Estimates from a network trained on simulations for possibly hypothetical materials.

crystal, symmetry, system, method, remark, result
cubic ordered Hg0.75Zn0.25S, P-43m, "F at the S position, optimal growth conditions for forming the defect", ML-r²SCAN+rVV10 with HSE06 band edges, further charges may be stable, energy of defect formation with the Fermi level at the gap centre 0.5 eV
cubic As1 Cs2 K1, F-43m, "vacancy on the K sublattice, optimal growth conditions for forming the defect", ML-r²SCAN with HSE06 band edges, further charges may be stable, energy of defect formation with the Fermi level at the gap centre 0.0 eV
tetragonal Al1 Na1 Se2, P4222, "Sb at the Se position, optimal growth conditions for forming the defect", ML-r²SCAN with HSE06 band edges, further charges may be stable, energy of defect formation with the Fermi level at the gap centre 1.2 eV
tetragonal As4 In2 Mg1 Sn1, I-42m, H interstitial defect, "an ML model of the study of a defect (r²SCAN+rVV10, against HSE06's band edges)", further charges may be stable, ΔH_f of the defect at E_F = E_VBM + E_g/2 in its most favorable growth limit 1.4 eV
orthorhombic As1 Mg3 N1, Pnma, "vacancy on the Mg sublattice, optimal growth conditions for forming the defect", ML-r²SCAN with HSE06 band edges, further charges may be stable, energy of defect formation with the Fermi level at the gap centre 1.5 eV
InPaO4, Pbcn, "Pa vacancy, in the growth that favours it most", ML-r²SCAN with HSE06 band edges, further charges may be stable, energy of defect formation with the Fermi level at the gap centre 5.8 eV
zinc-blende beryllium telluride, -, Cl at the Te position, "an ML model of the study of a defect (r²SCAN, against HSE06's band edges, with one trapped carrier's self-interaction removed)", further charges may be stable, ΔH_f of the defect at E_F = E_VBM + E_g/2 in its most favorable growth limit 1.6 eV
FeTh2S5, C2/c, "Th vacancy, in the growth that favours it most", ML-r²SCAN+rVV10 with HSE06 band edges, further charges may be stable, energy of defect formation with the Fermi level at the gap centre 1.1 eV
Ag2Ga2Se3S, C2, Zn on Ga's site, "an ML model of the study of a defect (r²SCAN, against HSE06's band edges, with one trapped carrier's self-interaction removed)", further charges may be stable, ΔH_f of the defect at E_F = E_VBM + E_g/2 in its most favorable growth limit 0.3 eV
monoclinic Al1 In1 S3, Cc, "S-on-In antisite, optimal growth conditions for forming the defect", ML-r²SCAN+rVV10 with HSE06 band edges, further charges may be stable, energy of defect formation with the Fermi level at the gap centre 1.5 eV
cubic zirconium oxysulfide, P213, "Al at the Zr position, optimal growth conditions for forming the defect", ML-r²SCAN with HSE06 band edges, further charges may be stable, energy of defect formation with the Fermi level at the gap centre 2.0 eV
Hf3TiO8, P-1, Ca on Hf's site, "an ML model of the study of a defect (r²SCAN, against HSE06's band edges)", further charges may be stable, ΔH_f of the defect at E_F = E_VBM + E_g/2 in its most favorable growth limit 1.5 eV
AgGaGeS4, I-4, "C on S's site, in the growth that favours it most", ML-r²SCAN with HSE06 band edges, further charges may be stable, energy of defect formation with the Fermi level at the gap centre 3.9 eV
rooseveltite (bismuth arsenate), -, "Sc at the Bi position, optimal growth conditions for forming the defect", ML-r²SCAN with HSE06 band edges, further charges may be stable, energy of defect formation with the Fermi level at the gap centre 1.0 eV
monoclinic Cu1 Nb3 O8, P21/c, "Mg at the Cu position, optimal growth conditions for forming the defect", ML-r²SCAN with HSE06 band edges, further charges may be stable, energy of defect formation with the Fermi level at the gap centre 0.4 eV
monoclinic Ca1 O5 Te2, P21/c, "Pa at the O position, optimal growth conditions for forming the defect", ML-r²SCAN with HSE06 band edges, further charges may be stable, energy of defect formation with the Fermi level at the gap centre 5.3 eV